# Values estimated by a neural network for real and hypothetical materials (not simulated directly)

| Crystal | Symmetry | Functional | Formation energy [eV per atom] |
|---|---|---|---|
| Hf3Nb4B4C4 | Amm2 | ML-r²SCAN | -0.90 |
| ScAsO<sub>3</sub> | R-3m | ML-r²SCAN+rVV10 | -2.52 |
| Li2BaGa | F-43m | ML-r²SCAN | -0.20 |
| Ag4CuBe2 | I4/mmm | ML-r²SCAN | 0.13 |